Learned estimates of DFT results for known or invented materials (not simulated directly)

Q: What does ML-r2SCAN with HSE06's shift give for glassy Te-Mg-In (29 at.% Mg and 13 at.% In, balance Te) (remark: a learned potential made the glass; this method failed a lab check)?
A: The predicted Eg (Tauc) is 1.67 eV.

Q: What does ML-r²SCAN give for amorphous Fe82Co13In2Si3 (remark: a learned potential made the glass)?
A: The E_form is 0.08 eV/atom.